Machine-learning estimates for possibly hypothetical materials (not calculations):

rhombohedral KHf4S8 (R-3m) / ML-HSE06 hybrid DFT / predicted E_gap 0.00 eV
TiGeO4 (Cmc21) / ML-HSE06 hybrid DFT / predicted E_gap 3.71 eV